Surrogate-model predictions

compound; method; work of separation W_sep [J m-2]
V₂O₅(001)/hexagonal GaN(10-10) interface; ML-r²SCAN+rVV10; 0.53
Fd-3m YNi2(111) on Fm-3m Au(100); ML-r²SCAN+rVV10; 3.31